Machine-learning estimates, not calculations

MoSi2(101) (I4/mmm) grown on AuSn(10-10) (P63/mmc)
functional: estimated r2SCAN+rVV10
interface separation energy: 1.93 J m⁻²

Pm-3m CsPbBr3(100) on P4/nmm NdOCl(001)
functional: estimated r2SCAN+rVV10
interface separation energy: 0.42 J m⁻²

K(100) (Im-3m) grown on PrPt2(100) (Fd-3m)
functional: estimated r2SCAN+rVV10
interface separation energy: 1.32 J m⁻²

KAuO2(010) (Pmmm) grown on ZnGa2O4(100) (Fd-3m)
functional: estimated r2SCAN+rVV10
interface separation energy: 0.98 J m⁻²

CaSe(100) (Fm-3m) grown on AgAlO2(10-10) (P63/mmc)
functional: estimated r2SCAN+rVV10
interface separation energy: 0.53 J m⁻²

C(100) (Fd-3m) grown on RbAlF4(001) (P4/mbm)
functional: estimated r2SCAN+rVV10
interface separation energy: 0.23 J m⁻²

Co(10-11) (P63/mmc) grown on NbC(100) (Fm-3m)
functional: estimated r2SCAN+rVV10
interface separation energy: 3.27 J m⁻²

KAuO2(001) (Pmmm) grown on ThCu2P2(0001) (P-3m1)
functional: estimated r2SCAN+rVV10
interface separation energy: 0.39 J m⁻²